Every entry in this file is a machine-learned estimate of what the listed functional would return, not a calculated or measured result. Some random noise has been added.

For a system consisting of the Mn(i)–C(F) pair in fluorite CaF2, the ML-HSE06 E_bind for neutral defects (isolated defects minus complex) is 7.1 eV.
Within the ML-HSE06 approximation, the binding energy for neutral pair from neutral constituents (> 0 is attractive) for a Co interstitial defect adjacent to a N interstitial defect (Coᵢ–Nᵢ) in α-tin monoxide (P4/nmm) takes the value 1.3 eV.
In ML-HSE06, the binding energy E$_b$ (> 0 is attractive) for neutral defects associated with the V$_{\mathrm{Ga}}$-B$_{\mathrm{i}}$ complex in beta-Ga$_2$O$_3$ (No. 12) is 8.7 eV.
The value we adopt for the ML-HSE06 binding energy (positive if they attract) (between neutral defects) of the Zn_{i}–Zn_{i} center in CuAu-type InGaAs2 (ordered mixed crystal) is 1.0 eV.
For the binding energy for neutral defects (positive if bound) for a nearest-neighbor N<sub>i</sub>–Si<sub>P</sub> pair in zinc blende indium monophosphide (F-43m, No. 216), the ML-HSE06 value is about 1.1 eV.
In the case of a nearest-neighbor Mg$_\text{Zn}$–N$_\text{i}$ pair in zinc-blende ZnS (F-43m), the E$_b$ (> 0 is attractive) for neutral defects from ML-HSE06 is about 1.2 eV.
According to ML-HSE06, the binding energy of the complex (neutral pair from neutral constituents, positive means attraction) for an As–Cr defect pair (As_Al–Cr_i) in θ-Al2O3 (C2/m) equals 3.3 eV.
ML-HSE06 | the nearest-neighbour pair of B at a site normally held by W and a single Ta adatom in WSe₂ monolayer | defect-pair binding energy (all species neutral, positive for attraction) | 4.78 eV
For the S–Pt complex (S_O–Pt_Sn) in rutile tin dioxide, the complex binding energy (> 0 is attractive) for neutral defects expected from ML-HSE06 is 1.2 eV.
Our ML-HSE06 estimate of the pair binding energy (neutral defects, positive if bound) for a P-on-S substitution next to interstitial Li (P_{S}–Li_{i}) in 2H-MoS2 (P63/mmc) is 1.6 eV.
With the ML-HSE06 functional, the association energy (> 0 is attractive) for neutral defects for a Sb atom occupying a N lattice site adjacent to a Sb atom occupying a N lattice site in 2H-AlN works out to about 1.68 eV.
If ML-HSE06 is used for a Te–Au defect pair (Te_{O}–Au_{i}) in ferroelectric orthorhombic hafnia, the resulting pair binding energy (neutral pair from neutral constituents, energy cost of separating the pair) is about 1.50 eV.
The binding energy (neutral pair from neutral constituents, > 0 is attractive) for a complex of interstitial silver and chromium on the aluminum site in rhombohedral perovskite AlLaO3, according to ML-HSE06, is 0.8 eV.
Turning to the complex formed by an oxygen vacancy and an oxygen interstitial in A-lanthana, the ML-HSE06 pairing energy for neutral defects (positive means attraction) amounts to 6.7 eV.
